Machine-learning estimates, not calculations

crystal & case & method & stabilization energy of the pair in In_La(0) + Al_i(+1) + 2 e⁻ → In_La–Al_i(-1) [eV] \\
\hline
rhombohedral perovskite LaAlO3 & In_La-Al_i pair & estimated HSE06 & 1.69 \\